Task: estimate the ML-r²SCAN+rVV10 result for V$_{3}$FeO$_{6}$ [R3].
Answer: shear modulus G 82 GPa

Task: estimate the ML-r²SCAN+U result for Co$_{2}$Ba$_{3}$O$_{6}$ [R$\bar{3}$].
Answer: shear modulus G 35.1 GPa

Task: estimate the ML-r2SCAN meta-GGA result for CoO$_{2}$H [I4/m].
Answer: shear modulus G 55 GPa

Q: What does ML-r2SCAN meta-GGA give for Rh$_{2}$PrP$_{2}$ [P4/nmm]?
A: The shear modulus G is 72 GPa.

Q: What does ML-r2SCAN meta-GGA give for HfGa$_{5}$La$_{3}$O$_{14}$ [P6$_{3}$mc]?
A: The shear modulus G is 61 GPa.

Task: estimate the ML-r²SCAN+U result for NiW2O7 [P21].
Answer: shear modulus G 59 GPa

Task: estimate the ML-r2SCAN meta-GGA result for Nb$_{8}$Ru$_{5}$Sr [P2$_{1}$/c].
Answer: shear modulus G 55 GPa

Task: estimate the ML-r²SCAN+rVV10 result for Sn$_{3}$AuTi$_{5}$ [Cmme].
Answer: shear modulus G 63 GPa

Task: estimate the ML-r2SCAN meta-GGA result for Mg$_{2}$ScGe [P4/mmm].
Answer: shear modulus G 51 GPa

Q: What does ML-r2SCAN meta-GGA give for Sr2Al7Zn2Ag9 [I4/mmm]?
A: The shear modulus G is 33.8 GPa.

Task: estimate the ML-r2SCAN meta-GGA result for Sc2WC2Br [P63/mmc].
Answer: shear modulus G 84 GPa

Q: What does ML-r2SCAN meta-GGA give for Mg2Pd8In [C2/m]?
A: The shear modulus G is 45.9 GPa.